formula & space group & system & functional & remark & (1+/0) level relative to the valence band maximum [eV] \\
\hline
Sn$_{2}$Mn$_{2}$TiLaSb$_{3}$S$_{18}$ & No. 5 & substitutional Zr on the La site (ZrLa) & ML-r2SCAN+rVV10 with HSE06 band edges & further charges may be stable & 1.07 \\
LuInZn$_{3}$O$_{6}$ & No. 160 & substitutional Al on the Zn site (AlZn) & ML-r2SCAN with HSE06 band edges & further charges may be stable & 2.96 \\
ordered In$_{2}$Te$_{1.5}$S$_{1.5}$ & No. 9 & substitutional Sn on the In site (SnIn) & ML-DD-RSH-CAM & further charges may be stable & 1.51 \\
ZnAl2Se4 & Fd-3m & interstitial Al & ML-r2SCAN with HSE06 band edges & further charges may be stable & 2.41 \\
CaSrSi & No. 62 & substitutional Li on the Ca site (LiCa) & ML-HSE06 & further charges may be stable & 0.02 \\
1:2 ordered perovskite barium magnesium niobium oxide & - & substitutional W on the Nb site (WNb) & ML-r2SCAN with HSE06 band edges & further charges may be stable & 3.64 \\
half-Heusler PtTbSb & - & substitutional Se on the Sb site (SeSb) & ML-HSE06 & further charges may be stable; 4f levels left out & 0.77 \\
huntite-type holmium aluminium borate & - & B-site vacancy (VB) & ML-HSE06 & further charges may be stable; 4f levels left out & 2.29 \\
Sn$_{3}$Zn$_{3}$Cu$_{6}$Se$_{4}$S$_{8}$ & No. 8 & substitutional Sb on the Sn site (SbSn) & ML-HSE06 & further charges may be stable & 0.50 \\
VGaBa$_{2}$O$_{6}$ & No. 225 & native O interstitial (O$_\text{i}$) & ML-HSE06 & further charges may be stable & 0.88 \\
tungstic oxide & No. 14 & substitutional Y on the W site (YW) & ML-r2SCAN with HSE06 band edges & further charges may be stable & 0.93 \\
orthorhombic CaGe$_{2}$O$_{5}$ & - & substitutional Co on the Ca site (CoCa) & ML-r2SCAN with HSE06 band edges & further charges may be stable & 1.57 \\
MoNdO$_{4}$Cl & No. 2 & antisite Mo on the Nd sublattice (MoNd) & ML-r2SCAN with HSE06 band edges & further charges may be stable; 4f levels left out & 2.05 \\
SnZrO$_{4}$ & No. 65 & substitutional Al on the Sn site (AlSn) & ML-HSE06 & further charges may be stable & 0.56 \\
thorium nitride bromide & No. 129 & substitutional C on the N site (CN) & ML-r2SCAN+rVV10 with HSE06 band edges & further charges may be stable & 1.12 \\
ordered Ga$_{0.25}$Al$_{0.75}$N & No. 6 & N-site vacancy (VN) & ML-DD-RSH-CAM & further charges may be stable & 4.60 \\